Machine-learning estimates for real and hypothetical materials (not first-principles results)

## Im-3m Nb(110) on Pnma GeS(001)
ML-r2SCAN+rVV10 with HSE06 band edges results
remark: this method failed a lab check
Schottky barrier Φ<sub>n</sub>: 1.07 eV

## RbLaO<sub>2</sub>(10-14) (R-3m) contacted by FeAl<sub>3</sub>Si<sub>2</sub>(100) (Pbcn)
ML-r2SCAN+rVV10 with HSE06 band edges results
remark: this method failed a lab check
Schottky barrier Φ<sub>n</sub>: 1.09 eV

## P63/mmc Zr(10-11) on Fm-3m PoO2(111)
ML-r2SCAN+rVV10 with HSE06 band edges results
remark: this method failed a lab check
Schottky barrier Φ<sub>n</sub>: -0.13 eV

## SrTiO<sub>3</sub>(100) (Pm-3m) contacted by LuMg(110) (Pm-3m)
ML-r2SCAN+rVV10 with HSE06 band edges results
remark: this method failed a lab check
Schottky barrier Φ<sub>n</sub>: 0.09 eV

## Mg<sub>3</sub>Nb<sub>6</sub>O<sub>11</sub>(01-12) (P-3m1) contacted by Ta<sub>2</sub>Se<sub>3</sub>(10-1) (P2<sub>1</sub>/m)
ML-r2SCAN+rVV10 with HSE06 band edges results
remark: this method failed a lab check
Schottky barrier Φ<sub>n</sub>: 0.62 eV

## Fd-3m HfW2(111) on R-3m GaGeTe(0001)
ML-r2SCAN+rVV10 with HSE06 band edges results
remark: this method failed a lab check
Schottky barrier Φ<sub>n</sub>: 0.67 eV

## Si<sub>3</sub>N<sub>4</sub>(10-10) (P31c) contacted by RuAl(100) (Pm-3m)
ML-r2SCAN+rVV10 with HSE06 band edges results
remark: this method failed a lab check
Schottky barrier Φ<sub>n</sub>: 3.98 eV

## GeO<sub>2</sub>(100) (P4<sub>2</sub>/mnm) contacted by LuIr<sub>2</sub>(111) (Fd-3m)
ML-r2SCAN+rVV10 with HSE06 band edges results
remark: this method failed a lab check
Schottky barrier Φ<sub>n</sub>: 0.01 eV

## LaGaO<sub>3</sub>(100) (Pnma) contacted by TiN(100) (Fm-3m)
ML-r2SCAN+rVV10 with HSE06 band edges results
remark: this method failed a lab check
Schottky barrier Φ<sub>n</sub>: 1.22 eV

## HgF<sub>2</sub>(110) (Fm-3m) contacted by Ni<sub>3</sub>P(110) (I-4), fit 3
ML-r2SCAN+rVV10 with HSE06 band edges results
remark: this method failed a lab check
Schottky barrier Φ<sub>n</sub>: -0.06 eV

## Ba<sub>2</sub>ZnBi<sub>2</sub>(010) (Ibam) contacted by Hf<sub>3</sub>Te<sub>2</sub>(001) (I4/mmm)
ML-r2SCAN+rVV10 with HSE06 band edges results
remark: this method failed a lab check
Schottky barrier Φ<sub>n</sub>: 0.42 eV

## ZrO<sub>2</sub>(100) (Pca2<sub>1</sub>) contacted by ScNi<sub>2</sub>(110) (Fd-3m)
ML-r2SCAN+rVV10 with HSE06 band edges results
remark: this method failed a lab check
Schottky barrier Φ<sub>n</sub>: 1.17 eV